README: all listed values are machine-learned estimates of what the stated method would give and should not be cited as calculations or measurements. Some random noise has been added.

Method: surrogate r2SCAN; property: separation energy per unit area (after relaxation, impurity kept on the side that minimizes the energy); structure: the Pd(001)/rutile-type RuO2(110) boundary decorated with 4.1 atoms/nm² of B (remark: not checked against measurements); value: about 1.2 J/m2.
Next is the Sc_i defect at the interface of amorphous Ho2Si2O7 on Si(001) (remark: an idealized interface; a learned potential made the glass), where surrogate r2SCAN puts the interface segregation energy (lowest-energy interface site minus semiconductor bulk site) at about -6.5 eV.
The neutral complex binding energy for a complex of Cd substituting for Ge and Ca on a host lattice site at nearest-neighbour separation in Ge, according to surrogate HSE06, is 1.7 eV.
What does surrogate r2SCAN give for the film-substrate work of separation (including relaxation, with the impurity remaining on the surface where it is more stable) of Mo(110) bonded to CaO(110) (rock salt structure) with Cr at a dose of 6.2e14 cm^-2 in between (remark: not checked against measurements)? 2.60 J/m².
Evaluating the interstitial trapping energy for an interstitial Pt atom attached to a single ZnV defect in silicon (remark: all defects neutral) with surrogate HSE06 gives about 4.3 eV.
With exchange and correlation described by surrogate r2SCAN, the segregation energy (energy change on moving the dopant from inside the semiconductor to its most stable interface site) for a single B atom replacing Ge at an interface site in the Y5Ge3/Ge(111) stack (remark: an idealized interface) is about -0.85 eV.
Based on surrogate HSE06, the pairing energy (isolated neutral defects minus neutral pair, positive if bound) for a complex of the Pt interstitial and an interstitial Cl atom at nearest-neighbour separation in 4H-SiC is estimated at 2.63 eV.
Within the surrogate r2SCAN approximation, the interfacial work of separation for a film of Ta(110) on BeO(11-20) (wurtzite structure) with 8.2e14 atoms/cm² of O at the interface (remark: not checked against measurements) takes the value 0.81 J/m2.
Based on surrogate r2SCAN, the best-site segregation energy (interface minus semiconductor interior) for the Cl interstitial at the interface that Si(110) forms with NiP (remark: an idealized interface) is estimated at -1.8 eV.
The total neutral-cluster binding energy that surrogate HSE06 assigns to the vacancy-dopant cluster B2SeV in silicon is 4.0 eV.
For the relaxed work of separation for an interface holding a sheet density of 5.8e14 B atoms per cm² between In(101) and sinoite-type Si2N2O(010) (remark: this method failed its lab check), the surrogate r2SCAN+rVV10 value is 0.9 J/m2.
We consider the Ag(111)/B-ended aluminium diboride-type TiB2(0001) interface with 0.14 ML of Cl (remark: not checked against measurements), for which the surrogate r2SCAN relaxed interfacial work of separation is 1.29 J/m2.
According to surrogate r2SCAN, the relaxed film-substrate work of separation for the Ag(001)/rock salt-type SrO(001) interface after the addition of 9.1 atoms/nm² of Mn (remark: not checked against measurements) equals 1.72 J/m².
For an interface holding 1.1e15 C atoms per square centimetre between Ta(110) and Ti-ended Ti5Si3(0001) (Mn5Si3 structure) (remark: this method has passed no lab check, and failed one on pairs that react), the surrogate r2SCAN+rVV10 relaxed separation energy per unit area is about 4.2 J/m2.
Based on surrogate HSE06, the binding energy (drop in energy from two distant neutral defects to one neutral pair) for the first-neighbour pair formed by an extra F atom between lattice sites and one Al atom in place of a host Zr atom in Hf0.5Zr0.5O2 in hafnia's polar orthorhombic form, with Hf and Zr in alternate (001) planes is estimated at 1.18 eV.
